Surrogate-model predictions

With ML-r²SCAN+rVV10, we obtain for TiCoSb(110) deposited on CaSc2O4(001) an ideal work of separation of 1.27 J m⁻².